To the reader: each result here is what a machine-learned model estimates the named functional would give, not a calculation or measurement. Some random noise has been added.

What does estimated HSE give for the total association energy (energy released when the vacancy and all dopants come together, all species neutral) of a complex of one vacancy and two Al and one N on adjoining lattice sites in Si-I? 4.3 eV.
Q: What is the estimated HSE complex binding energy (neutral pair from neutral constituents, energy released on pairing) for Fe on Si's site next to Se on Si's site in diamond cubic Si (Fd-3m)? A: about 1.8 eV.
Checked the estimated HSE binding energy for neutral defects (positive if bound) for the Sc_i–Ca_Si pair in diamond cubic Si and got 3.02 eV.
Checked the estimated HSE pair binding energy for neutral pair from neutral constituents (energy released on pairing) for Y on Ge's site next to interstitial Ru in diamond-cubic Ge (Fd-3m) and got about 2.55 eV.
Property: total association energy (energy released when the vacancy and all dopants come together, all species neutral); system: a cluster of two Ga and one P substituted next to a vacancy in diamond cubic Si (Fd-3m); estimated HSE value: 4.50 eV.
With estimated HSE, the binding energy (positive if they attract) (between neutral defects) for a platinum interstitial defect paired with a platinum substitutional in diamond cubic Si (Fd-3m, #227) is 1.5 eV.
As for Nb on Si's site next to Se on Ge's site in zinc-blende SiGe (F-43m, an ordered alloy), the binding energy for neutral pair from neutral constituents (energy cost of separating the pair) with estimated HSE comes out at 1.74 eV.
[estimated HSE] The E_bind for neutral pair from neutral constituents (positive if bound) for Ta on Ge's site next to interstitial Na in zinc-blende SiGe (F-43m, an ordered alloy) is about 0.64 eV.
For a system consisting of interstitial Nb next to interstitial Ti in diamond-cubic Ge (Fd-3m), the estimated HSE complex binding energy (neutral pair from neutral constituents, positive means attraction) is 1.2 eV.
We consider Pt on Si's site next to interstitial Ta in diamond cubic Si (Fd-3m), for which the estimated HSE binding energy E_b (neutral pair from neutral constituents, energy released on pairing) is 1.87 eV.
What does estimated HSE give for the binding energy of the complex (neutral defects, > 0 is attractive) of the F_{i}–Ba_{Ge} complex in Ge (germanium)? about 1.5 eV.
We report the estimated HSE E_bind for neutral pair from neutral constituents (positive if bound) for Si-site Ga neighboring Ge-site vanadium in zincblende Si0.5Ge0.5 (ordered mixed crystal) as 1.0 eV.
When gold replacing germanium neighboring lithium replacing germanium in zincblende Si0.5Ge0.5 (#216, ordered arrangement of the alloy atoms) is treated with estimated HSE, the complex binding energy (neutral defects, energy released on pairing) is about 0.22 eV.
This section concerns a substitutional La impurity at the Si site neighboring a substitutional Zn impurity at the Si site in zinc-blende Si0.5Ge0.5 (F-43m, modeled as an ordered alloy), whose Eb (neutral defects, energy released on pairing) in estimated HSE is about 1.18 eV.
